ML estimates for known or invented materials (not first-principles results):

According to ML-r²SCAN, cubic GaSn2 in Fm-3m, no. 225 has a reflectance (dip in reflectance) of 77 %.

At the ML-r²SCAN level, monoclinic Sr3PdZn in P21/m, no. 11 shows a reflectance (dip in reflectance) of 40 %.

According to ML-r²SCAN, Zr3RuC in Cmcm has a reflectance (dip in reflectance) of 45 %.

At the ML-r²SCAN level, orthorhombic ZnFe4Cu4P5 in Cmm2, no. 35 shows a reflectance (dip in reflectance) of 46 %.

According to ML-r²SCAN, trigonal YMgPd2In2 in P-3m1, no. 164 has a reflectance (dip in reflectance) of 35 %.

At the ML-r²SCAN level, cubic CaFe2Al20 in Fd-3m, no. 227 shows a reflectance (dip in reflectance) of 66 %.

According to ML-r²SCAN, La2Ag2In3 in C2/m has a reflectance (dip in reflectance) of 52 %.

At the ML-r²SCAN level, Hf2AlInC in P4/mmm shows a reflectance (dip in reflectance) of 45 %.